Wherever a method is named below, the value is a machine-learned estimate of what it would give, not a calculation or measurement. Some random noise has been added.

The binding energy of the added interstitial that ML-estimated HSE06 assigns to Si (Fd-3m) containing one Ni atom in an interstitial position attached to the P2V complex (remark: all defects neutral) is 3.4 eV.
The ML-estimated r2SCAN prediction for the interfacial segregation energy (energy at the preferred interface site, taking the semiconductor interior as zero) of the V3B2/Si(001) interface with Zn on a host lattice site (remark: an idealized interface) is -1.8 eV.
For the defect-pair binding energy of interstitial Al next to an interstitial N atom in ZnS (F-43m) (remark: all defects neutral), ML-estimated HSE06 yields about 5.41 eV.
For a system consisting of the MnSi/SiGe(001) interface with interstitial Ti (remark: an idealized interface), the ML-estimated r2SCAN energy of segregation (dopant at the optimal interface site minus dopant in the semiconductor) is -2.44 eV.
This section concerns Mg at a site normally held by Si at the interface of Yb on Si(111) (remark: an idealized interface), whose segregation energy (best interface site versus semiconductor bulk, negative values favour pile-up) in ML-estimated r2SCAN is -1.1 eV.
